crystal & symmetry & functional & cohesive energy with spin-orbit coupling [eV/atom] \\
\hline
Y4As3Te & No. 194 & ML-DFT (r2SCAN) & 5.19 \\
YbAgTe2 & No. 141 & ML-DFT (r2SCAN) & 3.27 \\
Ti3NTe3 & No. 11 & ML-DFT (r2SCAN) & 4.60 \\
Y2MgGa3 & R-3c & ML-DFT (r2SCAN) & 3.64 \\
Mg5Ir2 & No. 15 & ML-DFT (r2SCAN) & 3.35 \\
Cu3SnPo2Se3 & No. 187 & ML-DFT (r2SCAN) & 2.90 \\
Ti3Mn3GeBiSb & No. 187 & ML-DFT (r2SCAN) & 3.80 \\
AuNiAl3Sn2 & No. 194 & ML-DFT (r2SCAN) & 3.76 \\
La2Pd4SnAs3 & No. 115 & ML-DFT (r2SCAN) & 4.55 \\
Zr5TaTi2Zn3N13 & No. 1 & ML-DFT (r2SCAN) & 6.04 \\
YZn4Pd5 & P6/mmm & ML-DFT (r2SCAN) & 3.67 \\
MgSb & No. 33 & ML-r2SCAN+rVV10 & 2.56 \\
La2Pt4ClSn3 & No. 12 & ML-DFT (r2SCAN) & 4.92 \\
SrPo2WO8 & P-4m2 & ML-DFT (r2SCAN) & 4.71 \\
LaNiPt4 & No. 191 & ML-DFT (r2SCAN) & 5.59 \\
Hf6Zn2Ni21Sb3 & No. 89 & ML-DFT (r2SCAN) & 4.86 \\
Sr2Au3Ga4Si & No. 115 & ML-DFT (r2SCAN) & 3.57 \\
Zn5InTe6 & No. 160 & ML-r2SCAN+rVV10 & 2.49 \\
Ba3Au2Ga2 & No. 71 & ML-DFT (r2SCAN) & 3.31 \\
Rb6Ag8Au4S9 & R-3 & ML-DFT (r2SCAN) & 3.10 \\
F12H8CdN2Se3Sn & No. 2 & ML-r2SCAN+rVV10 & 3.45 \\
Zn2In4Ge3Pt2Au3 & No. 65 & ML-DFT (r2SCAN) & 3.35 \\
Ba6Sr2Al3Pd2Au & No. 5 & ML-DFT (r2SCAN) & 3.17 \\
Ti4Mo2C3S3 & No. 15 & ML-r2SCAN+rVV10 & 6.43 \\